Formula  Space group  System  Theory  Remark  Defect formation energy ΔHD,q (q = +1, EF = EV) [eV]
FLaSe  P63/mmc, #194  O dopant on a F site (OF), Δμ at the growth limit of lowest defect ΔHf  ML-r2SCAN with HSE06 band edges  further charges may be stable  0.42
GaSb  F-43m, #216  C dopant on a Sb site (CSb), Δμ at the growth limit of lowest defect ΔHf  ML-r2SCAN with HSE06 band edges  further charges may be stable  3.45
FeGeNa2S4  I-4, #82  Ge interstitial (Ge_i), Δμ at the growth limit of lowest defect ΔHf  ML-r2SCAN+rVV10 with HSE06 band edges  further charges may be stable  1.54
In3LuSb4  #121  Sb-on-Lu antisite, at the allowed chemical potentials that minimize its formation energy  ML-r2SCAN+rVV10 with HSE06 band edges  further charges may be stable  0.74
AlAs3Zn3  C2221, #20  Pt dopant on an As site (PtAs), Δμ at the growth limit of lowest defect ΔHf  ML-r2SCAN with HSE06 band edges  further charges may be stable  1.47
Al2Se3  Pnma, #62  antisite Al on the Se sublattice (AlSe), Δμ at the growth limit of lowest defect ΔHf  ML-r2SCAN+rVV10 with HSE06 band edges  further charges may be stable  1.76
KMo2S4F  C2/m  Mo vacancy, in the growth that favours it most  ML-r2SCAN+rVV10 with HSE06 band edges  further charges may be stable  3.15
benitoite-type BaO9Si4  -  Cl dopant on an O site (ClO), Δμ at the growth limit of lowest defect ΔHf  ML-r2SCAN with HSE06 band edges  further charges may be stable  -0.71
O9Sm2W2  P-1, #2  Mo dopant on a W site (MoW), Δμ at the growth limit of lowest defect ΔHf  ML-r2SCAN with HSE06 band edges  further charges may be stable  -0.88
Al4(P2S6)3  C2  Br on S's site, in the growth that favours it most  ML-r2SCAN+rVV10 with HSE06 band edges  further charges may be stable  -0.22
Au5CsSe8  P-42m, #111  Ba dopant on an Au site (BaAu), Δμ at the growth limit of lowest defect ΔHf  ML-r2SCAN+rVV10 with HSE06 band edges  further charges may be stable  1.63
CdZn4Se4Te  Imm2  interstitial H, in the growth that favours it most  ML-r2SCAN with HSE06 band edges  further charges may be stable  0.96
In4S6Sc2Se3  P-3c1, #165  In vacancy (VIn), Δμ at the growth limit of lowest defect ΔHf  ML-r2SCAN with HSE06 band edges  further charges may be stable  1.27
Be2OSe  I-42d, #122  antisite O on the Se sublattice (OSe), Δμ at the growth limit of lowest defect ΔHf  ML-r2SCAN+rVV10 with HSE06 band edges  further charges may be stable  1.83
CrSi2  P6222  interstitial H, in the growth that favours it most  ML-r2SCAN with HSE06 band edges  further charges may be stable  1.73
LaB3O6  C2/c  Cl on O's site, in the growth that favours it most  ML-r2SCAN with HSE06 band edges  further charges may be stable  -1.61